Machine-learning estimates, not calculations

{"formula": "HfO2", "sg": "No. 14", "case": "diffusion of the Se_O-V_O complex, monoclinic, charge state 0", "xc": "estimated HSE06 hybrid DFT", "migration barrier [eV]": 3.3}
{"formula": "La2O3", "sg": "P-3m1", "case": "Mg migration by the interstitial mechanism, hexagonal, charge 0", "xc": "surrogate r2SCAN meta-GGA", "migration barrier [eV]": 0.88}
{"formula": "SiC", "sg": "No. 186", "case": "diffusion of the Sr_C-V_C complex, 4H, charge state +2", "xc": "ML-estimated r2SCAN meta-GGA", "migration barrier [eV]": 5.03}
{"formula": "ZnTe", "sg": "No. 216", "case": "diffusion of interstitial Mo, zinc-blende, charge state +1", "xc": "surrogate HSE06 hybrid DFT", "migration barrier [eV]": 1.11}
{"formula": "ZnSe", "sg": "No. 216", "case": "diffusion of the F_Se-V_Se complex, zinc-blende, charge state +1", "xc": "surrogate r2SCAN meta-GGA", "migration barrier [eV]": 2.18}
{"formula": "Sc2O3", "sg": "No. 206", "case": "diffusion of interstitial C, bixbyite, charge state 0", "xc": "estimated HSE06 hybrid DFT", "migration barrier [eV]": 2.26}
{"formula": "LiTaO3", "sg": "R3c", "case": "Bi migration by the interstitial mechanism, rhombohedral, charge +3", "xc": "surrogate HSE06 hybrid DFT", "migration barrier [eV]": 2.16}
{"formula": "C", "sg": "No. 227", "case": "diffusion of interstitial Mn, diamond-cubic, charge state +3", "xc": "surrogate r2SCAN meta-GGA", "migration barrier [eV]": 2.34}
{"formula": "InP", "sg": "F-43m", "case": "Nb migration by the vacancy mechanism, zinc-blende, on In's site, paired with a vacancy of In, charge -2", "xc": "ML-estimated r2SCAN meta-GGA", "migration barrier [eV]": 1.8}
{"formula": "YOF", "sg": "R-3m", "case": "Ti migration by the interstitial mechanism, rhombohedral, charge +2", "xc": "surrogate r2SCAN meta-GGA", "migration barrier [eV]": 1.59}
{"formula": "BeO", "sg": "P63mc", "case": "Br migration by the interstitial mechanism, wurtzite, charge +1", "xc": "ML-r2SCAN meta-GGA", "migration barrier [eV]": 1.57}
{"formula": "TiO2", "sg": "I41/amd", "case": "Co migration by the interstitial mechanism, anatase, charge +2", "xc": "ML-estimated r2SCAN meta-GGA", "migration barrier [eV]": 0.83}
{"formula": "ZrO2", "sg": "No. 137", "case": "diffusion of interstitial Ni, tetragonal, charge state +2", "xc": "surrogate r2SCAN meta-GGA", "migration barrier [eV]": 2.15}
{"formula": "In2O3", "sg": "No. 206", "case": "diffusion of interstitial Ru, bixbyite, charge state +1", "xc": "estimated r2SCAN meta-GGA", "migration barrier [eV]": 1.34}
{"formula": "CdTe", "sg": "No. 216", "case": "diffusion of interstitial C, zinc-blende, charge state +2", "xc": "ML-predicted r2SCAN meta-GGA", "migration barrier [eV]": 0.79}
{"formula": "Si3N4", "sg": "P63/m", "case": "O migration by the interstitial mechanism, β-phase, charge +2", "xc": "ML-predicted r2SCAN meta-GGA", "migration barrier [eV]": 1.41}
{"formula": "Ga2O3", "sg": "No. 12", "case": "diffusion of the Zn_Ga-V_Ga complex, β-phase, charge state -3", "xc": "surrogate HSE06 hybrid DFT", "migration barrier [eV]": 2.21}
{"formula": "ZnO", "sg": "P63mc", "case": "Sr migration by the vacancy mechanism, wurtzite, on Zn's site, paired with a vacancy of Zn, charge -2", "xc": "ML-predicted r2SCAN meta-GGA", "migration barrier [eV]": 1.48}
{"formula": "Y3Al5O12", "sg": "No. 230", "case": "diffusion of the Cl_O-V_O complex, garnet, charge state +3", "xc": "ML-predicted r2SCAN meta-GGA", "migration barrier [eV]": 1.83}
{"formula": "CaF2", "sg": "Fm-3m", "case": "In migration by the interstitial mechanism, fluorite-type, charge +3", "xc": "ML-r2SCAN meta-GGA", "migration barrier [eV]": 2.29}
{"formula": "Al2O3", "sg": "No. 167", "case": "diffusion of interstitial Re, corundum, charge state +2", "xc": "surrogate r2SCAN meta-GGA", "migration barrier [eV]": 3.51}
{"formula": "HfZrO4", "sg": "No. 7", "case": "diffusion of interstitial Ta, ordered ferroelectric, charge state 0", "xc": "ML-predicted r2SCAN meta-GGA", "migration barrier [eV]": 1.88}
{"formula": "GaP", "sg": "F-43m", "case": "N migration by the interstitial mechanism, zinc-blende, charge +1", "xc": "surrogate r2SCAN meta-GGA", "migration barrier [eV]": 1.46}
{"formula": "Cu2O", "sg": "No. 224", "case": "diffusion of interstitial La, cuprite, charge state +3", "xc": "estimated r2SCAN meta-GGA", "migration barrier [eV]": 0.71}